Machine-learning estimates, not calculations

[estimated r2SCAN] silicon carbide in F-43m, Ni diffusing interstitially, 3C, charge state +1: migration barrier = 1.66 eV